{"formula": "CaHf0.25Ti0.75O3/Sr0.5Ca0.5SnO3 on NaTaO3(001)", "xc": "an ML model of a dielectric-dependent hybrid + spin-orbit coupling", "remark": "this method failed a lab check", "Ev(first layer) - Ev(second layer) [eV]": 0.7}
{"formula": "C11H21Au2O5V", "sg": "P21", "xc": "ML-r²SCAN+rVV10", "effective mass (holes) [m_0]": 6}
{"formula": "BaZr0.25Ge0.75O3/K0.5Na0.5NbO3 on Ba0.5Sr0.5TiO3(001)", "xc": "an ML model of a dielectric-dependent hybrid + spin-orbit coupling", "remark": "this method failed a lab check", "Ec(second layer) - Ec(first layer) [eV]": -0.9}
{"formula": "VPd₂ contact on Si(001), with interfacial Sb", "xc": "ML-r2SCAN", "interfacial energy per unit area (γ_int) [J m-2]": -0.4}
{"formula": "Sr₂MgBiAs", "sg": "P2₁/m, No. 11", "case": "temperature: 300 K", "xc": "ML-r²SCAN+rVV10", "lattice thermal conductivity without isotope scattering [W/mK]": 1.7}
{"formula": "CaGa2Ge2O8", "sg": "C2/c", "xc": "ML-r2SCAN", "estimated band gap [eV]": 3.8}
{"formula": "La₃Au₄Al₂", "sg": "R3̄m, No. 166", "xc": "ML-r2SCAN", "estimated band gap [eV]": 0.0}
{"formula": "Sr₄LiBiTe₆Se₆", "sg": "R3m, No. 160", "xc": "ML-r2SCAN", "estimated band gap [eV]": 0.3}
{"formula": "CsAl₃Te₅", "sg": "P2₁/c, No. 14", "xc": "ML-HSE06", "estimated band gap [eV]": 2.7}
{"formula": "AgPt₂Se₃", "sg": "P3̄m1, No. 164", "xc": "ML-r2SCAN", "r2SCAN electronic dielectric constant": 24}
{"formula": "amorphous Sn63In23Ni14 oxide", "xc": "ML-r²SCAN+rVV10", "remark": "a learned potential made the glass", "elastic modulus [GPa]": 122}
{"formula": "Rh5Ir3", "sg": "P4/mmm", "xc": "ML-r2SCAN", "formation enthalpy [eV atom⁻¹]": 0.0}
{"formula": "BaSi₆N₈", "sg": "Imm2, No. 44", "xc": "ML-r2SCAN", "effective mass (holes) [m_0]": 1.8}
{"formula": "amorphous SnO₂-In₂O₃-La₂O₃ (molar ratio 61.1:22.2:16.7)", "xc": "ML-r²SCAN+rVV10", "remark": "a learned potential made the glass", "energy of formation [eV atom⁻¹]": -2.2}
{"formula": "TiPdAs", "sg": "Ima2, No. 46", "case": "(110) face", "xc": "ML-RPBE", "RPBE ΔE_ads(*H) [eV]": -0.4}
{"formula": "BaTi₀.₂₅Hf₀.₇₅O₃/Bi₀.₅La₀.₅ScO₃ interface on GdScO₃(001)", "xc": "an ML model of a dielectric-dependent hybrid + spin-orbit coupling", "remark": "this method failed a lab check", "Ec(second layer) - Ec(first layer) [eV]": 0.4}
{"formula": "Rb2BaMo2O8", "sg": "P-1", "xc": "ML-r2SCAN", "CBM effective mass [m_0]": 9}
{"formula": "Ba₂PbO₄", "sg": "Pnma, No. 62", "case": "(210) face", "xc": "ML-r2SCAN", "VBM depth below vacuum [eV]": 5.3}
{"formula": "Al₀.₈₇₅In₀.₁₂₅As/InP interface on GaSb(001)", "xc": "ML-HSE06 + spin-orbit coupling", "remark": "this method failed a lab check", "Ec(second layer) - Ec(first layer) [eV]": -0.4}
{"formula": "Ba₂InAsO₆", "sg": "Fm3̄m, No. 225", "case": "(110) face, from the bulk band edges", "xc": "ML-HSE06", "VBM depth below vacuum [eV]": 7.2}
{"formula": "SrZrCl₆", "sg": "R3̄, No. 148", "xc": "ML-HSE06", "estimated band gap [eV]": 4.9}
{"formula": "Ga₃Pb₄Br₂F₁₄", "sg": "P1, No. 1", "xc": "ML-PBEsol+U", "static εr": 26}
{"formula": "CoAl(110)/Sr-terminated SrVO₃(001)", "xc": "ML-r²SCAN+rVV10", "remark": "this method failed a lab check", "ideal work of separation [J m-2]": 1.1}
{"formula": "HfBa5", "sg": "P6322", "xc": "ML-r2SCAN", "K0 [GPa]": 12}